Neural-network predictions for real and hypothetical materials

ML-r2SCAN+rVV10 gives C2Br4Cl2Ce in P-1 a predicted band gap of 0.96 eV.